Machine-learning estimates, not calculations

formula, space group, system, method, pair binding energy (> 0 is attractive) for C_{i}^{2-} + Cu_{i}^{+} → (C_{i}–Cu_{i})^{-} [eV]
monoclinic HfO2, P21/c, interstitial C next to interstitial Cu, estimated HSE06 hybrid DFT, 1.5